Estimates, from a fitted model

Table. ML-estimated index of refraction.
Pb1.83Mg0.2Nb1.8O6.39 is 2.46
La0.29Nd2.71NbO7 is 2.14
AgCs2F6Rb (Fm-3m) is 1.61
Fe2K2O12Se3 (P213) is 1.79
Ba3NaO6V is 1.93
F6HfNa2 (Fm-3m) is 1.38
AgNdO2 is 2.14
Al2Ba3Ge3O12 is 1.74
B2CdCo3O7 is 1.90
Mg0.056Hf0.056In0.5328Ga0.3552N is 2.52
BrEuO11P4 is 1.65
Cd0.151Zn0.8559Te0.945Sb0.049 is 2.83
Li2O8SeSn2 is 1.80
Ca2Cl13H4Sb (P4322) is 1.67
Ge2NaO15ScW3 is 2.03
KO2Sb is 1.85
CuK2O2 (I4/mmm) is 1.84
Br3Cd2I2K is 1.92
Tb3Ta5Te3O23 is 2.13
H2O8SrTe2 is 1.79
Cd0.2512Sr0.175Zn0.0218Pb0.552F2 is 1.68
Ca2I2O is 1.97
Sm12SiO20 is 2.03
Cs2O12S3Zn2 is 1.57
HO5WY is 2.00
Ba2O8RuSi2 is 1.80
H4K2MoO6 (Pbca) is 1.59
Cs2Mo2O16S3 is 1.73
Be4LiO7Sb is 1.77
BPdF5 (P-1) is 1.46
N2Sr3 is 2.64
Ba2Fe5HO10 is 2.13